Machine-learning estimates, not calculations

α-Al2O3 (R-3c), Sn substituting for Al as a nearest neighbour of substitutional Zn on the Al site
functional: ML-HSE06
binding energy for Sn_Al(+1) + Zn_Al(-1) → Sn_Al–Zn_Al(0): 0.63 eV

cubic GaP, Al replacing a Ga atom next to a P interstitial
functional: ML-HSE06
binding energy associated with Al_Ga(0) + P_i(+2) → Al_Ga–P_i(+2): 0.21 eV

monoclinic HfO2, Mo_Hf-Fe_i pair
functional: estimated HSE06
remark: shallow levels aren't counted
charge transition level (-3/-4) below the conduction band minimum: 0.09 eV

hexagonal BN, O at an interstitial site and the Cl-on-N substitution on neighbouring sites
functional: estimated HSE06
remark: shallow levels aren't counted
ε(+2/+1) referenced to the valence band edge: 0.86 eV

rock-salt MgO, carbon in place of one oxygen atom next to fluorine replacing an oxygen atom
functional: ML-HSE06
binding energy (attraction positive) for C_O(-1) + F_O(+1) → C_O–F_O(0): 0.63 eV

3C-SiC, B on the Si site paired with a F atom at an interstitial site
functional: estimated HSE06
binding energy evaluated at the conduction band's bottom: -0.52 eV

sphalerite (ZnS), first-neighbour pair formed by one O atom in an interstitial position and substitutional Cl on the S site
functional: ML-estimated HSE06
remark: shallow levels aren't counted
+1/-1 level, VBM-referenced: 1.4 eV

germanium, complex of S at a Ge site and Zn in place of one Ge atom
functional: ML-estimated HSE06
binding energy (positive if they attract) (Fermi level at the valence band's top): 1.73 eV

wurtzite AlN, In on Al's site next to Si on N's site
functional: surrogate HSE06
binding energy (positive if they attract) (In_Al(0) + Si_N(-1) → In_Al–Si_N(-1)): 0.22 eV

wurtzite ZnO, beryllium substituting for zinc next to potassium in place of one zinc atom
functional: estimated HSE06
binding energy (positive if they attract) (between neutral defects): 1.35 eV

CaF2 (Fm-3m), interstitial nitrogen beside titanium on the calcium site
functional: ML-HSE06
remark: shallow levels aren't counted
transition level above valence band (-1/-2): 9.39 eV

monoclinic ZrO2, 1NN complex of Ta substituting for Zr with Re substituting for Zr
functional: ML-predicted HSE06
remark: shallow levels aren't counted
(+2/+1) level measured from the valence band maximum: 3.53 eV

molybdenite (MoS2) (P63/mmc), Ti_Mo-Zn_Mo pair
functional: ML-predicted HSE06
binding energy with the Fermi level at mid-gap: -0.02 eV

crystalline InGaZnO4, with Ga and Zn ordered in rows, single In vacancy and the As_Zn substitutional defect on neighbouring sites
functional: ML-estimated HSE06
energy lowering upon pairing, As_Zn(+2) + v_In(-3) → As_Zn–v_In(-1): 2.12 eV

HfZrO4 (Pc), Y on Zr's site next to a vacancy of Hf, an ordered alloy
functional: ML-HSE06
charge-neutral pair binding energy: 0.95 eV

zinc-blende GaAs (F-43m), Ga_As substitution beside Fe substituting for Ga
functional: surrogate HSE06
binding energy (positive if they attract) (Fe_Ga(-1) + Ga_As(-1) → Fe_Ga–Ga_As(-2)): 0.27 eV

Ga2O3, diffusing Au interstitials carrying total charge +3, β-phase
functional: ML-estimated HSE06
diffusion barrier: 1.14 eV

alpha-SnO (P4/nmm), nearest-neighbor pair of potassium on the tin site and aluminum replacing a tin atom
functional: estimated HSE06
remark: shallow levels aren't counted
0/-2 ionization level above the VBM: 0.56 eV

zinc-blende ZnSe, Be on Zn's site next to Sn on Zn's site
functional: ML-predicted HSE06
binding energy for Be_Zn(0) + Sn_Zn(0) → Be_Zn–Sn_Zn(0): 0.25 eV

rutile SnO2, complex of Ca in place of one Sn atom and an I_O substitution
functional: estimated HSE06
binding energy at E_F = the valence band's top: 2.89 eV

Sc2O3 (Ia-3), Be(Sc) diffusing via V(Sc) in the -4 charge state, bixbyite
functional: ML-estimated r2SCAN
migration enthalpy: 1.95 eV

wurtzite GaN (P63mc), Hf on the Ga site next to O on the N site
functional: surrogate HSE06
fixed-charge binding energy for Hf_Ga(+1) + O_N(+1) + 2 e⁻ → Hf_Ga–O_N(0): -0.25 eV

silicon, single Ni interstitial as a nearest neighbour of P occupying one Si site
functional: ML-HSE06
binding energy associated with P_Si(+1) + Ni_i(0) → P_Si–Ni_i(+1): -0.08 eV

bixbyite Y2O3, H_i interstitial beside substitutional Se on the O sublattice
functional: surrogate HSE06
energy lowering upon pairing, Se_O(+2) + H_i(+1) → Se_O–H_i(+3): -0.24 eV

C (Fd-3m), Be substituting for C directly beside an extra O atom between lattice sites
functional: ML-predicted HSE06
remark: shallow levels aren't counted
transition level above valence band (-1/-2): 3.88 eV

rhombohedral YOF, -2 state of vacancy-mediated Hf_Y (V_Y partner)
functional: ML-estimated r2SCAN
diffusion barrier: 3.34 eV

hexagonal La2O3, F on O's site next to Ti on La's site
functional: surrogate HSE06
remark: shallow levels aren't counted
+1/0 charge-state transition energy above the VBM: 4.3 eV

bulk 2H-WSe2, N interstitial and an interstitial Co atom side by side
functional: ML-estimated HSE06
binding energy for Co_i(+1) + N_i(-1) → Co_i–N_i(0): 1.04 eV

anatase TiO2, Re_Ti substitutional defect directly beside a single W atom replacing Ti
functional: ML-estimated HSE06
remark: shallow levels aren't counted
transition level above valence band (+2/+1): 3.34 eV

wurtzite BeO, W-on-Be substitution with one Cl atom in place of a host O atom as its nearest neighbour
functional: ML-predicted HSE06
remark: shallow levels aren't counted
energy of the +4/+3 transition above the valence band top: 1.41 eV

ZrSiO4 (I41/amd), Re_Zr-Zr_O pair
functional: surrogate HSE06
remark: shallow levels aren't counted
+6/+5 level relative to the VBM: 1.68 eV

bixbyite In2O3, F on O's site next to Ta on In's site
functional: ML-HSE06
binding energy associated with F_O(+1) + Ta_In(+2) → F_O–Ta_In(+3): -0.84 eV